Within ML-r2SCAN+rVV10 with HSE06 band edges, monolayer Bi2Se3 on HfN(100) (remark: this method failed a lab check) is found to have an Ec − EF at the interface of -0.88 eV.
a-SiO2/TmO_x/a-HfO2 was studied in ML-r²SCAN (remark: a learned potential made the glass; this method failed a lab check; the HfO2 is largely crystalline), where its ΔVth equals -0.244 V.
Within ML-HSE, C10H8AgCuN5O8 (P-1) is found to have an estimated energy gap of 3.40 eV.
LaIn2Ga2Pd2Pt (Cm) was studied in ML-r²SCAN, where its heat of formation equals -0.75 eV/atom.
Within ML-r2SCAN with HSE06 band edges, β-Ga2O3 (100) covered by ZrNi2Si2 (remark: this method failed a lab check) is found to have an Ec − EF at the interface of 0.15 eV.
Within ML-r²SCAN, amorphous silicon aluminum tantalum oxynitride (Al/(Si+Al+Ta) = 0.45, Ta/(Si+Al+Ta) = 0.08, N/(N+O) = 0.3) (remark: a learned potential made the glass) is found to have a formation energy per atom (ΔEf) of -2.36 eV/atom.
Within ML-r²SCAN, Li4Sn3F10 (C2/c) is found to have a heat of formation of -2.74 eV/atom.
Within ML-r²SCAN, amorphous silicon calcium boron oxynitride (Ca/(Si+Ca+B) = 0.26, B/(Si+Ca+B) = 0.12, N/(N+O) = 0.18) (remark: a learned potential made the glass) is found to have a low-frequency dielectric constant of 7.15.
Within ML-r2SCAN+rVV10, AlTi4N3 (0001) on SnO2 (100) (remark: this method failed a lab check) is found to have a work of separation W_sep of 5.37 J/m^2.
PtCoO2 (01-12) on TiGa3 (112) was studied in ML-r2SCAN+rVV10 (remark: this method failed a lab check), where its work of separation W_sep equals 2.57 J/m^2.
amorphous Ge0.42As0.33Se0.25 was studied in ML-r²SCAN (remark: a learned potential made the glass), where its low-frequency dielectric constant equals 19.6.
Na2Fe2S3O (P21/c) was studied in ML-r2SCAN+U, where its electron band mass equals 15.4 mₑ.
Within ML-r2SCAN+rVV10, BaTi3Bi4 (Fmmm) is found to have a bulk modulus of 51.1 GPa.
Within ML-r2SCAN with HSE06's shift, amorphous Mo68Mg14P13Ge5 oxide (remark: a learned potential made the glass; this method failed a lab check) is found to have an estimated Tauc band gap of 4.07 eV.
A dilute Co solute in iridium (Fm-3m) was studied in ML-r²SCAN, where its dissolution energy from the elemental solute equals 0.12 eV.
Cs3Y2Hf3Cu3Se12 (Cmcm) (temperature: 300) was studied in ML-r²SCAN, where its average lattice thermal conductivity κL at room temperature without isotope scattering (Boltzmann transport equation, r2SCAN) equals 1.13 W/(m·K).